{"formula": "CrCsF6Zn", "sg": "P312", "xc": "ML-r2SCAN+U shifted to the HSE06 gap", "refractive index at long wavelengths": 1.446}
{"formula": "Sb3Se5Cl7", "sg": "P21/m", "xc": "ML-r2SCAN+rVV10 shifted to the HSE06 gap", "refractive index at long wavelengths": 2.37}
{"formula": "F19Hf4Li3", "sg": "P-1", "xc": "ML-r2SCAN shifted to the HSE06 gap", "refractive index at long wavelengths": 1.502}
{"formula": "Hf2O6PbRa", "sg": "C2", "xc": "ML-r2SCAN shifted to the HSE06 gap", "refractive index at long wavelengths": 2.15}
{"formula": "Li2Te", "sg": "Fm-3m", "xc": "ML-r2SCAN shifted to the HSE06 gap", "refractive index at long wavelengths": 2.20}
{"formula": "ErCuW2O8", "sg": "P2/c", "xc": "ML-r2SCAN shifted to the HSE06 gap+SOC", "refractive index at long wavelengths": 2.45}
{"formula": "C7H6AuN5", "sg": "Fmmm", "xc": "ML-r2SCAN+rVV10 shifted to the HSE06 gap", "refractive index at long wavelengths": 1.87}
{"formula": "F5RhTl2", "sg": "P4/mmm", "xc": "ML-r2SCAN shifted to the HSE06 gap", "refractive index at long wavelengths": 1.78}
{"formula": "Cl2FK2Rb", "sg": "P2/m", "xc": "ML-r2SCAN shifted to the HSE06 gap+SOC", "refractive index at long wavelengths": 1.516}
{"formula": "Fr2TlAlF6", "sg": "Fm-3m", "xc": "ML-r2SCAN shifted to the HSE06 gap", "refractive index at long wavelengths": 1.62}
{"formula": "C17H13LiN3O6", "sg": "C2", "xc": "ML-r2SCAN+rVV10 shifted to the HSE06 gap", "refractive index at long wavelengths": 1.83}
{"formula": "S16Cl8F2As2O2", "sg": "P21/c", "xc": "ML-r2SCAN+rVV10 shifted to the HSE06 gap", "refractive index at long wavelengths": 2.04}
{"formula": "CaHf2Li2N4", "sg": "R-3m", "xc": "ML-r2SCAN+rVV10 shifted to the HSE06 gap", "refractive index at long wavelengths": 2.59}
{"formula": "C9H14N2In2", "sg": "P4mm", "xc": "ML-r2SCAN+rVV10 shifted to the HSE06 gap", "refractive index at long wavelengths": 1.75}
{"formula": "Rb3AlIn2P2S11", "sg": "P222", "xc": "ML-r2SCAN+rVV10 shifted to the HSE06 gap", "refractive index at long wavelengths": 2.04}
{"formula": "CuIn3O16Ru4", "sg": "P-1", "xc": "ML-r2SCAN+rVV10 shifted to the HSE06 gap", "refractive index at long wavelengths": 3.10}